These calculated values have been blurred a little, so none is exact.

Approximate r²SCAN interface segregation energy with respect to a bulk-like site in GaAs for Fe in place of Al or Ga at the interface of Al0.25Ga0.75As on GaAs(001) (1.56×10¹⁴ per cm²): 0.0 eV.
Property: E_m along [0 0 1]; system: chromium diffusing interstitially in polar orthorhombic HfO₂ (q=0, unpaired electrons: 2) (remark: If the spin changes on the way, to 4 unpaired electrons, the barrier in r2SCAN could be as low as 1.75 eV; If the spin changes on the way, to 4 unpaired electrons, the barrier in HSE06 could be as low as 1.60 eV); approximate r²SCAN value: about 2.3 eV.
For the conduction band offset (PtTeSe relative to MoSSe) of monolayer PtTeSe stacked on monolayer MoSSe, approximate r2SCAN+rVV10 with HSE06 band edges yields -1.07 eV.
Result for Al on Si's site next to Sb on Si's site in diamond cubic Si (Fd-3m), approximate HSE06 level, pairing energy for neutral pair from neutral constituents (positive means attraction): about 2.05 eV.
The table lists the approximate PBE0 pairing energy for (B_Be–Hᵢ)⁴⁻ from B_Be³⁻ + Hᵢ⁻ (positive means attraction) for B on Be's site next to interstitial H in wurtzite BeO (P63mc) (remark: B_Be–H_i(-4) may not be converged) as 0.88 eV.
For the Fᵢ–N_O complex in monoclinic HfO₂ (remark: N_O–F_i(+2) can rearrange into a lower defect; the host may rearrange around N_O–F_i(+2); N_O–F_i(0) can rearrange into a lower defect; N_O–F_i can rearrange into a lower defect), approximate r²SCAN gives the (2+/0) CTL above the VBM as 0.81 eV.
[approximate HSE06] The interface segregation energy with respect to a bulk-like site in GaSb for P in place of Sb at the interface of InAs on GaSb(001) (1.33×10¹⁴ per cm²) is about -0.10 eV.
System: P63/mmc K3Sb(0001) on 4H SiC(0001)A; functional: approximate r2SCAN+rVV10 with HSE06 band edges; valence band offset (K₃Sb relative to SiC): about 0.60 eV.
